Values estimated by a neural network for real and hypothetical materials (not simulated directly)

* NaYBi4O9 [P2, no. 3]: ML-r2SCAN Debye temperature from the first moment of the phonon density of states 511 K